Crystal  Symmetry  Method  Result
Ag2HgSiO3Se  Cm  ML-r²SCAN+rVV10 and r²SCAN  maximum clamped-film piezoelectric constant e31,f 0.86 C/m²
cubic Ce6Mg23Sb  Fm-3m  ML-r2SCAN  magnetisation μ0M 0.088 T